Surrogate-model predictions

P-4m2 CdZnTe2(112) [zincblende (110)] on Fm-3m Mg2Si(110) by ML-estimated r2SCAN+rVV10 => work of separation per unit area 1.32 J m⁻²
P6₃/mmc Zr₂InN(0001) on Pm3̄m LaCd(110) by ML-estimated r2SCAN+rVV10 => work of separation per unit area 2.46 J m⁻²
R3m Sb₂TeSe₂(0001) on R3̄m RbYS₂(0001) by ML-estimated r2SCAN+rVV10 => work of separation per unit area 0.26 J m⁻²
Fm3̄m ScS(100) on P4̄2₁m BaTe₃(001) by ML-estimated r2SCAN+rVV10 (remark: this method failed a lab check: work of separation) => work of separation per unit area 0.79 J m⁻²
P2₁/m NbSe₃(001) on P6₃/mmc CrSb(0001) by ML-estimated r2SCAN+rVV10 => work of separation per unit area 1.67 J m⁻²
Fm3̄m Pb(111) on P4/mbm Mo₃B₂(110) by ML-estimated r2SCAN+rVV10 => work of separation per unit area 2.6 J m⁻²
Fm3̄m PtSn₂(111) on R3̄m RbTbS₂(101̄4) by ML-estimated r2SCAN+rVV10 (remark: this method failed a lab check: work of separation) => work of separation per unit area 0.54 J m⁻²
Pnma Ir₂Si(100) on Pnma SrCaSi(001) by ML-estimated r2SCAN+rVV10 (remark: this method failed a lab check: work of separation) => work of separation per unit area 2.74 J m⁻²
Nb(110) deposited on SrO(110) by ML-estimated r2SCAN+rVV10 (remark: this method failed a lab check: a work of adhesion's change between two substrates) => interface separation energy 2.03 J m⁻²
Pm-3m ScAl3(100) on I4/m Ga2Te5(121) by ML-estimated r2SCAN+rVV10 (remark: this method failed a lab check: work of separation) => work of separation per unit area 1.48 J m⁻²
R3̄m Y₂C(101̄4) on I4/mcm Co₂B(101) by ML-estimated r2SCAN+rVV10 => work of separation per unit area 3.06 J m⁻²
P6/mmm ZrB2(0001) on Pnma SrZrO3(001) by ML-estimated r2SCAN+rVV10 (remark: this method failed a lab check: work of separation) => work of separation per unit area 2.25 J m⁻²
P4₂/mnm Ti₂N(110) on I4₁/amd ScVO₄(100) by ML-estimated r2SCAN+rVV10 (remark: this method failed a lab check: work of separation) => work of separation per unit area 3.2 J m⁻²
I4/mcm Ta2B(101) on P42/mnm TaO2(101) by ML-estimated r2SCAN+rVV10 => work of separation per unit area 3.42 J m⁻²
Fm3̄m Co₂FeGa(100) on Pm3̄m BaSnO₃(100) by ML-estimated r2SCAN+rVV10 (remark: this method failed a lab check: work of separation) => work of separation per unit area 2.71 J m⁻²
P3̄m1 MgBr₂(0001) on Fm3̄m KI(110) by ML-estimated r2SCAN+rVV10 => work of separation per unit area 0.15 J m⁻²